compound; symmetry; theory; remark; result
NbCrN on Si(001); -; ML-r2SCAN with HSE06 band edges; this method failed a lab check; n-type barrier height 0.49 eV
Os(0001) bonded to Li2SiO3(100) (lithium metasilicate type); -; ML-r2SCAN+rVV10 with HSE06 band edges; -; n-type barrier height 3.75 eV
Fe2CoCuSe2O8; C2/m; ML-r2SCAN+U; -; B0 86 GPa
AlPt2Na (100) surface; P4/mmm; ML-r2SCAN meta-GGA; -; E_surf 1.10 J/m2
Y2KS3; Pmmm; ML-r2SCAN meta-GGA; -; modulus of rigidity 37.3 GPa
NdNiSi; P4/nmm; ML-r2SCAN+rVV10; -; heat of formation -0.74 eV/atom
Cu2Pd8Mn (201) surface; C2/m; ML-r2SCAN meta-GGA; -; work function φ 4.80 eV
In0.625Al0.25Ga0.125As/In0.5625Al0.4375As on In0.25Ga0.75As(001); -; ML-HSE06 with spin–orbit coupling; this method failed a lab check; barrier height for holes going from the first layer to the second layer 0.13 eV
Bi9Te2Pd4Se24; P4/mmm; ML-DFT (PBEsol); -; electrical resistivity at 300 K 123 uOhm cm
Zr2Hf6C10N9 (100) surface; C2/m; ML-RPBE; -; DFT-RPBE adsorption energy E_ads of O 0.07 eV
R-3m Y2C(0001)/F-43m GaP(111)B interface; -; ML-r2SCAN+rVV10 with HSE06 band edges; this method failed a lab check; n-type barrier height 1.17 eV
NaZnTlO3; Cc; ML-DD-RSH-CAM with spin-orbit coupling; -; predicted band-gap energy 2.63 eV
RuTiS3; C2/m; ML-r2SCAN+rVV10; -; modulus of rigidity 57 GPa
LuNp2Ni2B2Ir5; P-6; ML-r2SCAN meta-GGA; -; heat of formation -0.69 eV/atom
Pd4Y3Ca; P4/mmm; ML-r2SCAN meta-GGA; -; modulus of rigidity 31.6 GPa
amorphous Ge0.06Si0.16Sb0.11Se0.05S0.62; -; ML-HSE06 hybrid DFT; a learned potential made the glass; predicted energy gap excluding band tails 3.00 eV